Task: estimate the ML-DFT-r2SCAN result for CaScNb3Ag3 (space group Cmme).
Answer: transverse sound velocity 2.03 km s⁻¹

Q: What does ML-DFT-r2SCAN give for Ir2VIn (space group P4/mmm)?
A: The transverse sound velocity is 2.61 km s⁻¹.

Q: What does ML-r2SCAN+U give for Al2Bi3B4NO16 (space group C2)?
A: The transverse sound velocity is 3.14 km s⁻¹.

Q: What does ML-DFT-r2SCAN give for Mg2AuBi (space group P4/mmm)?
A: The transverse sound velocity is 1.135 km s⁻¹.

Task: estimate the ML-DFT-r2SCAN result for Ca6TiNb3Fe3Au3C7 (space group Cmcm).
Answer: transverse sound velocity 2.84 km s⁻¹

Task: estimate the ML-DFT-r2SCAN result for Hf4CuAl (space group I422).
Answer: transverse sound velocity 1.92 km s⁻¹

Q: What does ML-DFT-r2SCAN give for Mg2MoO2(PO4)2 (space group P-1)?
A: The transverse sound velocity is 3.83 km s⁻¹.

Q: What does ML-DFT-r2SCAN give for PmY2PN2 (space group P-1)?
A: The transverse sound velocity is 3.33 km s⁻¹.

Task: estimate the ML-DFT-r2SCAN result for CuTl2Se3S (space group P1).
Answer: transverse sound velocity 1.191 km s⁻¹

Task: estimate the ML-r2SCAN+rVV10 result for La5Y15Bi16Se3S (space group Immm).
Answer: transverse sound velocity 2.19 km s⁻¹

Q: What does ML-DFT-r2SCAN give for Ba2Zn4SnGe3 (space group P-4m2)?
A: The transverse sound velocity is 2.29 km s⁻¹.

Q: What does ML-DFT-r2SCAN give for Y5MgMn6Zn8Sn (space group P6/mmm)?
A: The transverse sound velocity is 2.82 km s⁻¹.

Task: estimate the ML-DFT-r2SCAN result for Mg15Co (space group P-6m2).
Answer: transverse sound velocity 3.56 km s⁻¹

Task: estimate the ML-DFT-r2SCAN result for Li6O(PO4)F (space group F-43m).
Answer: transverse sound velocity 4.45 km s⁻¹

Q: What does ML-DFT-r2SCAN give for Al2ZrO4(OH)2 (space group C2/c)?
A: The transverse sound velocity is 4.48 km s⁻¹.

Q: What does ML-DFT-r2SCAN give for TiNiN3 (space group Cmcm)?
A: The transverse sound velocity is 4.35 km s⁻¹.

Task: estimate the ML-DFT-r2SCAN result for LiCN (space group Pnma).
Answer: transverse sound velocity 2.09 km s⁻¹

Task: estimate the ML-DFT-r2SCAN result for Sr5ZrTi4O15 (space group Cmm2).
Answer: transverse sound velocity 4.44 km s⁻¹

Q: What does ML-DFT-r2SCAN give for Ca2Mg3Ag9 (space group C222)?
A: The transverse sound velocity is 1.83 km s⁻¹.

Task: estimate the ML-DFT-r2SCAN result for Ni5ZnGa2 (space group I4/mmm).
Answer: transverse sound velocity 2.82 km s⁻¹

Q: What does ML-DFT-r2SCAN give for TiTa7 (space group R-3m)?
A: The transverse sound velocity is 1.91 km s⁻¹.

Q: What does ML-r2SCAN+rVV10 give for Y10Sn3Sb3 (space group P-62m)?
A: The transverse sound velocity is 2.75 km s⁻¹.

Q: What does ML-DFT-r2SCAN give for LaCo3Ga2 (space group P6/mmm)?
A: The transverse sound velocity is 2.44 km s⁻¹.

Task: estimate the ML-DFT-r2SCAN result for La2Rh4InSb3 (space group P-4m2).
Answer: transverse sound velocity 1.95 km s⁻¹

Task: estimate the ML-DFT-r2SCAN result for SrCaSi (space group Pnma).
Answer: transverse sound velocity 2.94 km s⁻¹

Task: estimate the ML-DFT-r2SCAN result for Cu15Zn4Si (space group P4/mmm).
Answer: transverse sound velocity 2.41 km s⁻¹

Task: estimate the ML-DFT-r2SCAN result for Sr2SmCu2GaO7 (space group Ima2).
Answer: transverse sound velocity 3.21 km s⁻¹

Task: estimate the ML-DFT-r2SCAN result for GeV4Se8 (space group F-43m).
Answer: transverse sound velocity 2.51 km s⁻¹

Q: What does ML-DFT-r2SCAN give for Ba2Zn3Si (space group Pmm2)?
A: The transverse sound velocity is 2.09 km s⁻¹.

Task: estimate the ML-DFT-r2SCAN result for Sr2LuIrGa4 (space group Amm2).
Answer: transverse sound velocity 2.02 km s⁻¹

Task: estimate the ML-DFT-r2SCAN result for ordered Ni3In0.5Al0.5 (space group P4/mmm).
Answer: transverse sound velocity 3.09 km s⁻¹

Q: What does ML-DFT-r2SCAN give for Zr5CuGa3 (space group P63/mcm)?
A: The transverse sound velocity is 2.98 km s⁻¹.